crystal; space group; theory; plasma frequency [eV]
CoPd₁₂Cu₃; No. 123; ML-r²SCAN; 5.29
Sn₃In; No. 221; ML-r²SCAN; 9.69
Hf₄GaPN₂; No. 115; ML-r²SCAN; 3.79
Zr₅AsP₃; No. 8; ML-r²SCAN; 2.61